Estimated by a model fitted to DFT

{"compound": "monoclinic hafnia", "system": "Nb(Hf)-Ta(Hf)", "method": "estimated HSE06", "binding energy (positive if they attract) (Nb_Hf(+1) + Ta_Hf(+1) → Nb_Hf–Ta_Hf(+2)) [eV]": -0.15}
{"compound": "zinc-blende gallium(III) arsenide", "space_group": "#216", "system": "Cl(As)-P(Ga)", "method": "surrogate HSE06", "binding energy (positive if they attract) (Fermi level at the valence band's top) [eV]": -0.43}
{"compound": "cubic yttria", "space_group": "#206", "system": "Mg(Y)-Sr(Y)", "method": "ML-predicted HSE06", "binding energy (positive if they attract) (between neutral defects) [eV]": 1.08}
{"compound": "monoclinic zirconium dioxide", "system": "Ba(Zr)-Fe(Zr)", "method": "estimated HSE06", "binding energy (positive if they attract) (Ba_Zr(-1) + Fe_Zr(-1) → Ba_Zr–Fe_Zr(-2)) [eV]": 0.82}
{"compound": "silicon-I", "system": "Al(Si)-V(Si)", "method": "ML-predicted HSE06", "binding energy (positive if they attract) (between neutral defects) [eV]": 1.76}
{"compound": "4H-silicon carbide", "system": "O(C)-Re(C)", "method": "ML-predicted HSE06", "binding energy (positive if they attract) (Fermi level at mid-gap) [eV]": 0.11}
{"compound": "zinc-blende ZnS", "space_group": "#216", "system": "In(Zn)-Na(Zn)", "method": "ML-estimated HSE06", "binding energy (positive if they attract) (between neutral defects) [eV]": 3.64}
{"compound": "hexagonal boron nitride", "system": "Zr(B)-Na(i)", "method": "ML-HSE06", "binding energy (positive if they attract) (Fermi level at mid-gap) [eV]": 0.04}
{"compound": "w-aluminum nitride", "system": "Ag(Al)-Mg(Al)", "method": "ML-predicted HSE06", "binding energy (positive if they attract) (Ag_Al(0) + Mg_Al(0) → Ag_Al–Mg_Al(0)) [eV]": 0.43}
{"compound": "2H-molybdenum disulphide", "system": "B(Mo)-Ni(Mo)", "method": "surrogate HSE06", "binding energy (positive if they attract) (B_Mo(-2) + Ni_Mo(-1) → B_Mo–Ni_Mo(-3)) [eV]": -0.16}
{"compound": "ordered Hf0.5Zr0.5O2", "space_group": "#7", "system": "Ta(Hf)-N(i), chemically ordered alloy", "method": "surrogate HSE06", "binding energy (positive if they attract) (Fermi level at the conduction band's bottom) [eV]": 0.01}
{"compound": "α-aluminum oxide", "space_group": "#167", "system": "Fe(Al)-Al(i)", "method": "ML-HSE06", "binding energy (positive if they attract) (Fe_Al(-1) + Al_i(+1) → Fe_Al–Al_i(0)) [eV]": 2.67}